These calculated values have been blurred a little, so none is exact

Formula & Space group & Case & Functional & Remark & Result \\
\hline
rock-salt MgO & - & Li on Mg's site next to a vacancy of O & approximate HSE06 & - & ε(+1/0) measured down from the conduction band edge 3.37 eV \\
germanium & - & nearest-neighbour configuration of In at a site normally held by Ge and a vacancy left by a missing Ge atom & approximate HSE06 & - & transition level below conduction band (-1/-2) 0.18 eV \\
corundum (Al2O3) & - & C-on-Al substitution and the Zn-on-Al substitution on neighbouring sites & approximate HSE06 & C_Al–Zn_Al(-3) has rearranged away from the named sites; the host may rearrange around C_Al–Zn_Al(-3) & ε(-2/-3) measured down from the conduction band edge 2.01 eV \\
α-CaF2 & - & vacancy left by a missing Ca atom next to La substituting for Ca & approximate HSE06 & the host may rearrange around La_Ca–v_Ca(+1) & ε(+1/0) measured down from the conduction band edge 8.47 eV \\
orthorhombic Si2N2O & - & substitutional phosphorus on the silicon sublattice & approximate HSE06 & some electrons of P_Si(-3) may be the host's own & energy of the -1/-3 transition below the conduction band bottom 0.39 eV \\
C & Fd-3m & interstitial H as a nearest neighbour of Be occupying one C site & approximate HSE06 & at or just beyond a band edge in HSE06 & CBM-referenced depth of ε(+1/0) 5.68 eV \\
cuprite Cu2O & - & complex of one H atom in an interstitial position and Zn at a site normally held by Cu at nearest-neighbour separation & approximate HSE06 & - & transition level below conduction band (0/-1) 0.34 eV \\
rhombohedral perovskite LaAlO3 & - & N_O-V_O complex & approximate HSE06 & - & transition level below conduction band (+3/+2) 3.86 eV \\
β-Si3N4 & - & O interstitial beside a Si vacancy & approximate HSE06 & v_Si–O_i(-4) may not be converged; the host may rearrange around v_Si–O_i(-5); v_Si–O_i(-5) may not be converged; v_Si–O_i can rearrange into a lower defect & E_C − ε(-4/-5) 1.85 eV \\
β-Ga2O3 & C2/m & N_O substitutional defect as a nearest neighbour of Al at a site normally held by Ga & approximate HSE06 & Al_Ga–N_O(+3) has rearranged away from the named sites & energy of the +3/+1 transition below the conduction band bottom 3.07 eV \\
zinc-blende BAs & - & Si on B's site next to Si on B's site & approximate HSE06 & - & CBM-referenced depth of ε(+2/+1) 0.25 eV \\
monoclinic ZrO2 & - & single Ti atom replacing Zr as a nearest neighbour of Hf at a site normally held by Zr & approximate HSE06 & - & charge transition level (+1/0) below the conduction band minimum 4.92 eV \\
wurtzite AlN & - & Si_Al-Zn_Al pair & approximate HSE06 & - & energy of the +1/0 transition below the conduction band bottom 5.64 eV \\